Source of all values: a machine-learned model estimating the named method's output, not calculations or measurements. Some random noise has been added.

In ML-estimated DFT (r2SCAN), the segregation energy (final minus initial energy as the dopant leaves the semiconductor interior for the best interface site) associated with a single Pt interstitial at the boundary between Si(110) and a film of Be5Au (relaxed from COD 1510596) (remark: an idealized interface) is about -2.17 eV.
For a system consisting of an interface between TiAl3 (D022) and Ge(111) containing interstitial Li (remark: an idealized interface), the ML-estimated DFT (r2SCAN) segregation energy (dopant energy at the best interface site minus that inside the semiconductor) is -0.7 eV.
Q: What is the ML-estimated DFT (r2SCAN) dopant segregation energy for one C atom in place of a host Ge atom at the buried interface of W-covered Ge(110) (remark: an idealized interface)? A: -0.99 eV.
Result for an interstitial Li atom located at the Si(111)/Er5Si3 boundary (remark: an idealized interface), ML-estimated DFT (r2SCAN) level, segregation energy (final minus initial energy as the dopant leaves the semiconductor interior for the best interface site): about -0.3 eV.
Entry for interstitial Au at the interface that Ge(001) forms with amorphous AlLaO3 (remark: an idealized interface; a learned potential made the glass): ML-estimated DFT (r2SCAN) dopant segregation energy (best interface site relative to the semiconductor interior, negative if the interface is preferred) = about -0.91 eV.
Estimated dopant segregation energy for a single Sc interstitial at the interface of Ge(001) with an overlayer of Sc (remark: an idealized interface) (ML-estimated DFT (r2SCAN)): -0.7 eV.
The short answer is that the ML-estimated DFT (r2SCAN) interfacial dopant segregation energy for the Hf3Si2/Si(001) heterointerface hosting a single Cu interstitial (remark: an idealized interface) is -1.4 eV.
Checked the ML-estimated DFT (r2SCAN) interfacial dopant segregation energy for an interface between W and Ge(111) containing the Co_i defect (remark: an idealized interface) and got -2.3 eV.
ML-estimated DFT (r2SCAN) puts the best-site segregation energy (interface minus semiconductor interior) for the Li_i defect in the interfacial region of Ni2Ge/Ge(001) (remark: an idealized interface) at -0.81 eV.
Turning to B on a host lattice site at the buried interface of TiNi2Ga (relaxed from COD 1522461)-covered Si(111) (remark: an idealized interface), the ML-estimated DFT (r2SCAN) segregation energy (dopant energy at the best interface site minus that inside the semiconductor) amounts to 0.0 eV.
The predicted dopant segregation energy for Mg occupying one Ge site in the interfacial region of ZrGe2/Ge(001) (remark: an idealized interface), using ML-estimated DFT (r2SCAN), is -1.52 eV.
At the ML-estimated DFT (r2SCAN) level, the interface segregation energy (referenced to the dopant inside the semiconductor, negative if the best interface site attracts it) for substitutional N located at the Ge(110)/Hf5Si3 boundary (remark: an idealized interface) is about -4.91 eV.
What does ML-estimated DFT (r2SCAN) give for the bulk-to-interface segregation energy of the amorphous Al0.6Nd0.4O1.5/Si(001) interface with one C atom in place of a host Si atom (remark: an idealized interface; a learned potential made the glass)? about -1.2 eV.
Turning to the ScRu (relaxed from COD 1523180)/Si(111) heterointerface hosting a single In atom replacing Si (remark: an idealized interface), the ML-estimated DFT (r2SCAN) dopant segregation energy (positive if the dopant prefers the semiconductor interior to every interface site) amounts to -1.6 eV.
The ML-estimated DFT (r2SCAN) number for the dopant segregation energy (best interface site relative to the semiconductor interior, negative if the interface is preferred) of a single Zn interstitial at the interface of Si(110) with an overlayer of Cr3Si (remark: an idealized interface) is -2.5 eV.
Note on an interface between Ru2Si and Ge(111) containing a substitutional Zn atom (remark: an idealized interface): bulk-to-interface segregation energy with ML-estimated DFT (r2SCAN) is -1.0 eV.
Using ML-estimated DFT (r2SCAN), we find that the bulk-to-interface transfer energy (dopant energy at the best interface site minus that in the semiconductor) for the Cu interstitial where Ca5Ge3 meets Ge(001) (remark: an idealized interface) is about -0.93 eV.
We consider C at an interstitial site at the Si(111) face beneath a layer of Zr (hcp) (remark: an idealized interface), for which the ML-estimated DFT (r2SCAN) segregation energy per dopant atom is -3.1 eV.
